Properties predicted by machine learning for materials that may not exist

- SrB2Se4 (P21/c), Se_{B}: ML-HSE06 (remark: further charges may be stable) (0/−) acceptor level above the valence band 1.1 eV
- CdMgSSe (R3m), Zn_{Mg}: ML-DD-RSH-CAM (remark: further charges may be stable) (0/−) acceptor level above the valence band 3.5 eV
- Mg2Ca2GeSi (P4mm), H_{i}: ML-HSE06 (remark: further charges may be stable) (0/−) acceptor level above the valence band 0.2 eV
- GaNdBaO4 (P212121), Mg_{Ga}: ML-HSE06 (remark: further charges may be stable; 4f levels left out) (0/−) acceptor level above the valence band 0.9 eV
- germanium nitride (Fd-3m), Sc_{Ge}: ML-r²SCAN with HSE06 band edges (remark: further charges may be stable) (0/−) acceptor level above the valence band 0.4 eV
- Ru2Ge3 (Pbcn), B on Ge's site: ML-HSE06 (remark: further charges may be stable) (0/−) acceptor level above the valence band 0.0 eV
- lithium tellurate (P4122), O_{i}: ML-r²SCAN with HSE06 band edges (remark: further charges may be stable) (0/−) acceptor level above the valence band 3.3 eV
- SnSiO4 (I41/amd), Al on Si's site: ML-HSE06 (remark: further charges may be stable) (0/−) acceptor level above the valence band 0.9 eV
- CuSrLiO2 (P-1), Cl_{O}: ML-r²SCAN with HSE06 band edges (remark: further charges may be stable) (0/−) acceptor level above the valence band 2.5 eV
- SSe5 (C2), I on Se's site: ML-HSE06 (remark: further charges may be stable) (0/−) acceptor level above the valence band 1.1 eV
- BaAgTeF (P4/nmm), Al on Te's site: ML-r²SCAN+rVV10 with HSE06 band edges (remark: further charges may be stable) (0/−) acceptor level above the valence band 1.3 eV
- AuAsO4 (C2/c), F_{O}: ML-r²SCAN with HSE06 band edges (remark: further charges may be stable) (0/−) acceptor level above the valence band 2.9 eV
- GaSb (F-43m), Fe on Ga's site: ML-r²SCAN+rVV10 with HSE06 band edges (remark: further charges may be stable) (0/−) acceptor level above the valence band 0.2 eV
- tellurium (R-3), N_{Te}: ML-HSE06 (remark: further charges may be stable) (0/−) acceptor level above the valence band 0.0 eV
- ZrSnO4 (Cmmm), Al_{Sn}: ML-r²SCAN with HSE06 band edges (remark: further charges may be stable) (0/−) acceptor level above the valence band 0.9 eV
- Al4BeTe7 (C2), Sb_{Te}: ML-r²SCAN+rVV10 with HSE06 band edges (remark: further charges may be stable) (0/−) acceptor level above the valence band 0.7 eV
- ScSiSe3 (R-3), Cl_{Se}: ML-r²SCAN+rVV10 with HSE06 band edges (remark: further charges may be stable) (0/−) acceptor level above the valence band 1.9 eV
- SnAl8Ba3Te16 (C2), Ni_{Sn}: ML-r²SCAN with HSE06 band edges (remark: further charges may be stable) (0/−) acceptor level above the valence band 1.1 eV
- Ga4Y2Sr6O15 (C2), Li_{Sr}: ML-HSE06 (remark: further charges may be stable) (0/−) acceptor level above the valence band 0.8 eV
- RaAs2O6 (C2), N on As's site: ML-HSE06 (remark: further charges may be stable) (0/−) acceptor level above the valence band 3.2 eV
- Sn3PtS8 (P-3m1), Ni_{S}: ML-r²SCAN+rVV10 with HSE06 band edges (remark: further charges may be stable) (0/−) acceptor level above the valence band 1.5 eV
- SnMgAsP (I212121), Eu_{Sn}: ML-r²SCAN+rVV10 with HSE06 band edges (remark: further charges may be stable) (0/−) acceptor level above the valence band 0.7 eV
- Ti2CaO5 (Pbam), Ga_{Ti}: ML-r²SCAN with HSE06 band edges (remark: further charges may be stable) (0/−) acceptor level above the valence band 1.0 eV
- InAlSe2 (R3m), V_{In}: ML-HSE06 (remark: further charges may be stable) (0/−) acceptor level above the valence band 0.1 eV
- PdCaF5 (Immm), Na_{Ca}: ML-r²SCAN+rVV10 with HSE06 band edges (remark: further charges may be stable) (0/−) acceptor level above the valence band 0.7 eV
- RbBS3 (P21/c), H_{i}: ML-r²SCAN with HSE06 band edges (remark: further charges may be stable) (0/−) acceptor level above the valence band 1.3 eV
- Cs2ZrSe3 (Cmcm), Fe on Zr's site: ML-r²SCAN+rVV10 with HSE06 band edges (remark: further charges may be stable) (0/−) acceptor level above the valence band 1.0 eV
- MgSiAsP (Cc), O_{As}: ML-HSE06 (remark: further charges may be stable) (0/−) acceptor level above the valence band 1.3 eV
- AlGeP (P3m1), C_{P}: ML-HSE06 (remark: further charges may be stable) (0/−) acceptor level above the valence band 0.1 eV
- CuMo4O8(PO4)2 (Cmc21), Fe on Mo's site: ML-HSE06 (remark: further charges may be stable) (0/−) acceptor level above the valence band 0.5 eV
- AlTaO4 (C2/m), N on O's site: ML-HSE06 (remark: further charges may be stable) (0/−) acceptor level above the valence band 2.4 eV
- Rb2CdAg4Ge2Pd3S11 (P-1), V_{Ge}: ML-r²SCAN with HSE06 band edges (remark: further charges may be stable) (0/−) acceptor level above the valence band 1.2 eV